Rough figures, taken from calculations and perturbed at random

approximate HSE06 run on o-HfO2 in Pca21, Ta on Hf's site next to Y on Hf's site finished: pair binding energy for a Fermi level at mid-gap = 0.56 eV